Per our discussion, CeHfSi has an ML-estimated Debye temperature θ_D of 251 kelvins.
Worth remembering: Co2PdSi (Fm-3m) has an ML-estimated Debye temperature of 360 kelvin.